Estimated by a model fitted to DFT

Compound & Space group & System & Method & Result \\
\hline
4H-SiC & - & complex formed by interstitial Cr and Mg on the Si site & surrogate HSE06 & binding energy (positive if they attract) (Mg_Si(-2) + Cr_i(+1) → Mg_Si–Cr_i(-1)) 1.79 eV \\
wurtzite ZnO & P63mc & Re on Zn's site next to Sr on Zn's site & ML-predicted HSE06 & binding energy (positive if they attract) (Fermi level at mid-gap) 0.09 eV \\
corundum (Al2O3) & - & complex formed by an O interstitial and Mn on the Al site & ML-estimated HSE06 & binding energy (positive if they attract) (between neutral defects) 0.84 eV \\
C-type Y2O3 & - & complex formed by an Y vacancy and Te on the O site & surrogate HSE06 & binding energy (positive if they attract) (between neutral defects) 5.13 eV \\